Calculated results with some random noise added

| Compound | Symmetry | Case | Theory | Remark | Result |
|---|---|---|---|---|---|
| bixbyite Y2O3 | - | substitutional Ge on the Y site and a single N atom replacing O side by side | approximate HSE06 | - | transition level for +3/+1 relative to the VBM 1.89 eV |
| polar orthorhombic HfO2 | - | Ti-on-Hf substitution adjacent to substitutional Al on the Hf site | approximate HSE06 | the host may rearrange around Al_Hf–Ti_Hf(+1) | +1/0 charge-state transition energy above the VBM 0.3 eV |
| diamond-cubic Ge | Fd-3m | S on Ge's site next to interstitial O | approximate HSE06 | at or just beyond a band edge in HSE06 | 0/-1 thermodynamic level (from VBM) 1.03 eV |
| monoclinic ZrO2 | P21/c | Cl-on-O substitution immediately neighbouring an empty O lattice site | approximate HSE06 | - | location of ε(+2/+1) above the valence band edge 3.81 eV |
| bixbyite In2O3 | Ia-3 | C-on-O substitution next to a single O vacancy | approximate HSE06 | C_O–v_O(+6) may not be converged; the host may rearrange around C_O–v_O(+4) | +6/+4 charge-state transition energy above the VBM 1.4 eV |